ML-r2SCAN gives Rb3FeH5 (I4/mcm) a Debye characteristic temperature from the first moment of the phonon spectrum of 953 K. ML-r2SCAN gives MgPdBi (F-43m) a Debye characteristic temperature from the first moment of the phonon spectrum of 251 K. ML-r2SCAN gives LiCuNpS3 (Cmcm) a Debye characteristic temperature from the first moment of the phonon spectrum of 381 K. ML-r²SCAN+rVV10 gives KMg4As3 (R-3m) a Debye characteristic temperature from the first moment of the phonon spectrum of 348 K.